{"compound": "tetragonal La27Nb3Ga5Au", "space_group": "I4/m", "method": "ML-r2SCAN meta-GGA", "spectral reflectance R(λ) at 450 nm [%]": 63.9}
{"compound": "orthorhombic Dy2VGe", "space_group": "Amm2", "method": "ML-r2SCAN meta-GGA", "remark": "4f moments left out", "FM stabilisation energy against the most favourable competing order [meV per magnetic atom]": -85}
{"compound": "tetragonal YScIr2", "space_group": "P4/mmm", "system": "(001) surface plane", "method": "ML-r2SCAN meta-GGA", "direction-averaged surface stress (tensile positive) [N/m]": 1.65}
{"compound": "Cu2SiTe2S", "space_group": "Cmc21", "method": "ML-r2SCAN meta-GGA", "magnetic moment [μ_B/atom]": 0.000}